Within ML-HSE06 hybrid DFT, amorphous Te76Ti24 oxynitride with 29% N (remark: a learned potential made the glass) is found to have an estimated E_gap (incl. tail states) of 2.61 eV.

Within ML-r2SCAN meta-GGA, amorphous Ga58Ta32Y10 oxide (remark: a learned potential made the glass) is found to have an estimated E_gap (incl. tail states) of 3.77 eV.

amorphous La55Si45 oxynitride with 9% N was studied in ML-HSE06 hybrid DFT (remark: a learned potential made the glass), where its estimated E_gap (incl. tail states) equals 4.87 eV.

a-Te0.59Se0.16Sb0.13As0.12 was studied in ML-r2SCAN+D3 (remark: a learned potential made the glass), where its estimated bandgap without tail states equals 0.97 eV.

Within ML-HSE06 hybrid DFT, a-Se0.65Ge0.23Si0.12 (remark: a learned potential made the glass) is found to have an estimated bandgap without tail states of 2.34 eV.

Within ML-HSE06 hybrid DFT, amorphous Al48Si25Ti15Sc12 oxide (remark: a learned potential made the glass) is found to have an estimated E_gap (incl. tail states) of 4.59 eV.

amorphous Sb32As12S40Se16 was studied in ML-r2SCAN+D3 (remark: a learned potential made the glass), where its estimated bandgap without tail states equals 1.70 eV.

Within ML-r2SCAN+D3, amorphous Ge18Si10Te55Se17 (remark: a learned potential made the glass) is found to have an estimated bandgap without tail states of 1.11 eV.

a-Al0.65Ta0.18Si0.17O1.77 was studied in ML-r2SCAN meta-GGA (remark: a learned potential made the glass), where its estimated E_gap (incl. tail states) equals 3.94 eV.

Within ML-HSE06 hybrid DFT, amorphous silicon tantalum titanium oxynitride (Ta/(Si+Ta+Ti) = 0.24, Ti/(Si+Ta+Ti) = 0.05, N/(N+O) = 0.24) (remark: a learned potential made the glass) is found to have an estimated E_gap (incl. tail states) of 3.37 eV.

Within ML-HSE06 hybrid DFT, a-Se0.48Si0.28S0.24 (remark: a learned potential made the glass) is found to have an estimated bandgap without tail states of 3.12 eV.

Within ML-r2SCAN meta-GGA, a-In0.37Ti0.36Si0.2Y0.07O1.78 (remark: a learned potential made the glass) is found to have an estimated E_gap (incl. tail states) of 3.20 eV.

a-Si0.45La0.29Ta0.17Al0.09O1.9 was studied in ML-HSE06 hybrid DFT (remark: a learned potential made the glass), where its estimated E_gap (incl. tail states) equals 5.46 eV.

amorphous silicon lanthanum tantalum oxynitride (La/(Si+La+Ta) = 0.4, Ta/(Si+La+Ta) = 0.19, N/(N+O) = 0.28) was studied in ML-HSE06 hybrid DFT (remark: a learned potential made the glass), where its estimated E_gap (incl. tail states) equals 4.01 eV.

amorphous Al$_{14}$La$_{9.9}$Si$_{9.6}$Ta$_{3.3}$O$_{63.2}$ was studied in ML-HSE06 hybrid DFT (remark: a learned potential made the glass), where its estimated E_gap (incl. tail states) equals 5.50 eV.

amorphous Si53La47 oxynitride with 38% N was studied in ML-HSE06 hybrid DFT (remark: a learned potential made the glass), where its estimated E_gap (incl. tail states) equals 4.08 eV.

amorphous Si75Y25 oxide was studied in ML-r2SCAN meta-GGA (remark: a learned potential made the glass), where its estimated E_gap (incl. tail states) equals 4.77 eV.

amorphous Si77Y18Mg5 oxynitride with 34% N was studied in ML-HSE06 hybrid DFT (remark: a learned potential made the glass), where its estimated E_gap (incl. tail states) equals 4.55 eV.

amorphous aluminum silicon oxynitride (Si/(Al+Si) = 0.29, N/(N+O) = 0.18) was studied in ML-r2SCAN meta-GGA (remark: a learned potential made the glass), where its estimated E_gap (incl. tail states) equals 3.51 eV.

Within ML-HSE06 hybrid DFT, amorphous La45Mg30Si25 oxide (remark: a learned potential made the glass) is found to have an estimated E_gap (incl. tail states) of 5.28 eV.

Within ML-r2SCAN+D3, a-Se0.62Ge0.21Si0.17 (remark: a learned potential made the glass) is found to have an estimated bandgap without tail states of 1.92 eV.

amorphous silicon magnesium oxynitride (Mg/(Si+Mg) = 0.17, N/(N+O) = 0.36) was studied in ML-HSE06 hybrid DFT (remark: a learned potential made the glass), where its estimated E_gap (incl. tail states) equals 4.46 eV.

amorphous Si77Al23 oxide was studied in ML-r2SCAN meta-GGA (remark: a learned potential made the glass), where its estimated E_gap (incl. tail states) equals 4.94 eV.

a-Te0.5As0.19Ge0.14Ga0.13Se0.04 was studied in ML-HSE06 hybrid DFT (remark: a learned potential made the glass), where its estimated bandgap without tail states equals 1.44 eV.